Mg4V3O7 in No. 84 was studied in ML-r2SCAN meta-GGA, where its predicted energy gap equals 1.68 eV.
Within ML-r2SCAN meta-GGA, Cs2K3Rb6TlF18 in No. 2 is found to have a predicted energy gap of 1.79 eV.
Within ML-r2SCAN meta-GGA, Ba3Sc2GeS4 in No. 8 is found to have a predicted energy gap of 0.18 eV.
Within ML-r2SCAN meta-GGA, GaAg4 in No. 139 is found to have a predicted energy gap of 0.00 eV.
Within ML-r²SCAN+rVV10, FrSbSe3 in No. 71 is found to have a predicted energy gap of 1.04 eV.
Sm3Zn11SbTeAu2 in No. 14 was studied in ML-r2SCAN meta-GGA (remark: 4f levels left out), where its predicted energy gap equals 0.00 eV.
Within ML-r2SCAN meta-GGA, CaRu5P2 in Immm is found to have a predicted energy gap of 0.00 eV.
Within ML-r2SCAN meta-GGA, Ta6Ni5Ru in No. 71 is found to have a predicted energy gap of 0.00 eV.
MnNi6Si3 in Cmc21 was studied in ML-r2SCAN meta-GGA, where its predicted energy gap equals 0.00 eV.
MgInSiSn in No. 216 was studied in ML-r2SCAN meta-GGA, where its predicted energy gap equals 0.00 eV.
PbHfI6 in No. 15 was studied in ML-r²SCAN+rVV10, where its predicted energy gap equals 2.39 eV.
Within ML-r2SCAN meta-GGA, CoPtSn2 in P-3m1 is found to have a predicted energy gap of 0.00 eV.